However they are worded, all statements below give machine-learned estimates of the named method's results, not calculations or measurements. Some random noise has been added.

If you need the binding energy of the complex (isolated defects minus complex) for neutral pair from neutral constituents for the C_In–Te_O pair in bixbyite In2O3 (Ia-3), ML-predicted HSE06 gives 1.0 eV.
The binding energy (positive if they attract) (between neutral defects) that ML-predicted HSE06 assigns to interstitial Li next to interstitial Ni in theta-Al2O3 (C2/m) is 1.2 eV.
[ML-predicted HSE06] The binding energy (positive if they attract) (between neutral defects) for a Ti–Ti defect pair (Ti_i–Ti_i) in cubic BAs is about 1.4 eV.
For reference, the ML-predicted HSE06 binding energy (positive if they attract) (between neutral defects) for the H_{i}-La_{Ga} associate in beta-gallium oxide (C2/m, monoclinic) is 1.4 eV.
According to ML-predicted HSE06, the binding energy (neutral pair from neutral constituents, energy cost of separating the pair) for a cadmium–scandium defect pair (Cd_B–Scᵢ) in BN (F4̄3m) equals 5.3 eV.
Checked the ML-predicted HSE06 binding energy (positive if they attract) (between neutral defects) for Si on Zn's site next to interstitial O in wurtzite ZnO (P63mc) and got about 2.4 eV.
Estimated binding energy for neutral defects (energy cost of separating the pair) for a Cd–F defect pair (Cd_Si–F_C) in 3C-silicon carbide (ML-predicted HSE06): about 4.4 eV.
The ML-predicted HSE06 number for the binding energy (positive if they attract) (between neutral defects) of a vacancy of As next to interstitial B in zinc-blende AlAs (F-43m) is 4.3 eV.
The ML-predicted HSE06 functional places the complex binding energy for neutral pair from neutral constituents (positive means attraction) for the B–Te complex (B_i–Te_As) in cubic BAs (F-43m, cubic) at about 0.4 eV.
The ML-predicted HSE06 prediction for the pairing energy (neutral pair from neutral constituents, > 0 is attractive) of a complex of Ag in an interstitial position and an Au-on-Sn substitution in rutile SnO2 (No. 136) is 2.0 eV.
The ML-predicted HSE06 functional places the pair binding energy for neutral pair from neutral constituents (positive = bound) for the complex formed by the Zn interstitial and a Zr dopant on a La site in hexagonal La2O3 at 0.50 eV.
The ML-predicted HSE06 prediction for the complex binding energy (neutral defects, positive means attraction) of a vacancy of Hf next to Pd on Hf's site in monoclinic HfO2 (P21/c) is about 0.86 eV.
